zirconium in rhodium at 700 K by ML-DFT (r2SCAN) => free energy of grain boundary segregation -0.54 eV
GaMo24Si7 (space group Im-3, no. 204) by ML-DFT (r2SCAN) => estimated band gap 0.00 eV
AuNaS(111) (space group Ccce, no. 68) by an ML model of the study of adsorption in HSE06 (starting from r2SCAN's structures) => E_ads of CO (HSE06) -0.31 eV
Sn3Re2ScSr2 (space group Cm, no. 8) by ML-DFT (r2SCAN) => heat of formation -0.36 eV atom⁻¹
Al2Zn10La(131) (space group Fmmm, no. 69) by ML-DFT (r2SCAN) => surface formation energy 1.03 J m-2
α-Al(111) on top of orthorhombic CaH2(100) by ML-r2SCAN+rVV10 with HSE06 band edges (remark: this method failed a lab check) => n-type barrier height 1.31 eV
CoLa2Sr (space group P-3m1, no. 164) by ML-DFT (r2SCAN) => estimated band gap 0.00 eV
WTaTlO6 (space group Ima2, no. 46), neutral tungsten vacancy (V_W), W-rich by ML-DFT (r2SCAN) => formation energy 13.48 eV
SnYSbO6 (space group P312, no. 149) by ML-DFT (r2SCAN) => heat of formation -2.36 eV atom⁻¹
cubic Si(111) covered by monoclinic Bi2Se3O10(100), coincidence cell 2 by ML-r2SCAN+rVV10 (remark: this method failed a lab check) => W_sep 2.12 J m-2
BaCaNH (space group P21/c) by ML-DFT (r2SCAN) => ε_∞ (r2SCAN) 5.30
ZnLa2BaSe5 (space group Pnma, no. 62), neutral lanthanum vacancy (V_La), La-rich by ML-r2SCAN+rVV10 => formation energy 8.05 eV
TiAmSbO6 (space group P312, no. 149) by ML-DFT (r2SCAN) => static dielectric constant κ 20.0
TaPbBaKO6(11-21) (space group P63mc, no. 186) by ML-r2SCAN+rVV10 => VBM depth below vacuum 5.84 eV
V(100)/InSe monolayer junction by ML-r2SCAN+rVV10 => ideal work of separation (unrelaxed) 5.40 J m-2
crystalline ZrSnN2 on an a-ZrO2 substrate by ML-DFT (r2SCAN) (remark: a learned potential made the glass) => work of separation W_sep without relaxation 1.78 J m-2